Learned estimates of DFT results (not first-principles results)

[ML-r2SCAN meta-GGA] Tc₅Co₂ [R-3m]: ωp = 4.62 eV
[an ML model of the study of a defect (r2SCAN+rVV10, against HSE06's band edges)] PrTeI [Pmmn], Pᵢ (remark: further charges may be stable): E_f(defect) at EF = (EV + EC)/2 for the most favorable chemical potentials = 2.11 eV
[ML-r2SCAN meta-GGA] SnNi₂O₄ [Pbam]: bulk modulus B0 = 186 GPa
[ML-r2SCAN+rVV10 with HSE06 band edges] CsHgF₃ (100) [Pm-3m]/potassium iodide (110) [Fm-3m] heterojunction: Ev(CsHgF₃) - Ev(KI) = -0.92 eV
[ML-r2SCAN meta-GGA] SrCu2PbSe4 [I222], (010) surface: ionisation energy = 5.33 eV
[ML-G0W0 with spin-orbit coupling] Ti₃CO₈ [P2/m]: predicted energy band gap = 3.55 eV
[ML-DD-RSH-CAM] BaZn₂(AsO₄)₂ [P2₁/c], N_O (remark: further charges may be stable): (+/0) thermodynamic transition level above the valence band edge = 2.87 eV
[ML-r2SCAN meta-GGA] Ta₄CuCo [Cmmm]: bulk modulus B0 = 202 GPa
[ML-r2SCAN meta-GGA] Co2TeGa [Fm-3m]: average linear thermal expansion coefficient at 300 K = 17.5 ppm/K
[ML-r2SCAN+rVV10] 1L-ZrS₂ supported on bismuth (01-12): unrelaxed separation energy per unit area = 0.38 J/m^2
[ML-r2SCAN+rVV10] Cs₃FeTe₂S₂ [R3m] (remark: without LO-TO splitting): highest phonon wavenumber at q = 0 (without LO–TO splitting) = 383 cm⁻¹
[ML-r2SCAN meta-GGA] LiInGe₂N₄ [C2/m]: ε_elec from r2SCAN = 5.40
[ML-r2SCAN with HSE06's shift] Ge–Al–O glass (27 at.% Ge, 7.6 at.% Al and 65.4 at.% O) (remark: a learned potential made the glass; this method failed a lab check): predicted Eg (Tauc) = 4.62 eV
[ML-r2SCAN meta-GGA] NaTbTe₂ [R-3m], at 300 K: kL (no isotope scattering) = 2.35 W/mK
[ML-r2SCAN+rVV10] Al–La–Nb–O glass (16.8 at.% Al, 13.8 at.% La, 6.7 at.% Nb and 62.7 at.% O) (remark: a learned potential made the glass): tensile modulus = 95 GPa
[an ML model of a dielectric-dependent hybrid with spin–orbit coupling] junction between Sr₀.₅Pb₀.₅Ti₀.₇₅Ge₀.₂₅O₃ and silver tantalate, strained to Sr₀.₅Pb₀.₅Ti₀.₇₅Ge₀.₂₅O₃ (001) (remark: this method failed a lab check): Ev(Sr₀.₅Pb₀.₅Ti₀.₇₅Ge₀.₂₅O₃) - Ev(AgTaO₃) = 0.44 eV
[ML-r2SCAN+rVV10 with HSE06 band edges] LaZn (110) [Pm-3m]/ScAl₃N₄ (010) [Cm] [wurtzite (11-20)] (remark: this method failed a lab check): Schottky barrier Φn = 2.10 eV
[ML-HSE06 hybrid DFT] La₂Si₂O₇ [P-1], N_O (remark: further charges may be stable): (0/−) thermodynamic transition level above the valence band edge = 2.16 eV
[ML-r2SCAN+rVV10] Ca₂LaSe [P4/nmm]: ωp = 2.28 eV
[ML-r2SCAN meta-GGA] interface between trimolybdenum silicide and a-Al₂O₃ (remark: a learned potential made the glass): unrelaxed interfacial separation energy per unit area = 1.62 J/m^2
[ML-HSE06 hybrid DFT] Ge2Bi2Se5S [Pm], Ge vacancy (remark: further charges may be stable): (0/−) thermodynamic transition level above the valence band edge = 0.32 eV
[ML-r2SCAN+rVV10 with HSE06 band edges] Ba₃SnO (100) [Pm-3m]/magnesium silicon arsenide (110) [I-42d] (remark: this method failed a lab check): Schottky barrier Φn = 0.64 eV
[ML-r2SCAN+rVV10] strontium nitride bromide (10-14) [R-3m] with a sodium (111) [Im-3m] overlayer (remark: this method failed a lab check): work of separation per unit area = 0.37 J/m^2
[ML-r2SCAN meta-GGA] Sc₂HfC₂Br [P6₃/mmc]: predicted energy band gap = 0.00 eV